Estimates from a network trained on simulations for possibly hypothetical materials (not simulated directly):

Compound	Space group	System	Theory	Remark	Result
La1 Pd1 Sb3	Pbcm, no. 57	neutral Sb vacancy, under antimony-rich conditions	ML-r2SCAN	-	E_form 0.93 eV
BiAl0.5Sc0.5O3/PbHf0.75Ti0.25O3 on KNbO3(001)	-	-	an ML model of a dielectric-dependent hybrid with spin–orbit coupling	this method failed a lab check	valence band offset of BiAl0.5Sc0.5O3 with respect to PbHf0.75Ti0.25O3 -0.28 eV
Al1 Ir6 Si5	Cmmm, no. 65	-	ML-r2SCAN	-	plasma frequency ωp 5.52 eV
Sn/Si0.5Ge0.375Sn0.125, coherently strained to (001)-oriented Si0.5Ge0.5	-	-	ML-HSE06 with spin–orbit coupling	this method failed a lab check	conduction band offset of Si0.5Ge0.375Sn0.125 with respect to Sn -0.13 eV
stack with a mixed oxide of vanadium (75%) and boron (25%) between amorphous SiO2 and amorphous HfO2	-	-	ML-r2SCAN	a learned potential made the glass; this method failed a lab check; the HfO2 is largely crystalline	Vth shift -0.206 V
Ca1 Nb3 O16 Ta3	I-4c2, no. 120	temperature: 300	ML-r2SCAN	-	κL (avg., isotopically pure, 300 K, r2SCAN-BTE) 3.18 W m⁻¹ K⁻¹
Be (0001)/Si2N2O (110) stack	-	-	ML-r²SCAN+rVV10	this method failed a lab check	W_sep 1.64 J/m²
LiTi3Si2N7	P3	(11-20) surface, from the bulk band edges	ML-HSE06	-	ionization energy 6.00 eV
amorphous silicon zirconium oxynitride (Zr/(Si+Zr) = 0.18, N/(N+O) = 0.34)	-	-	ML-r2SCAN	a learned potential made the glass	static relative permittivity 7.6
Ba3Lu4O9	R3	-	ML-HSE06	-	optical dielectric constant 3.78
CuAlCl4	P-42c	interstitial H	ML-DD-RSH-CAM	further charges may be stable	acceptor ionization energy (0/−1) 4.31 eV
Co0.82Ti0.18 metallic glass	-	-	ML-r2SCAN	a learned potential made the glass	mass per unit volume 8.06 g/cm3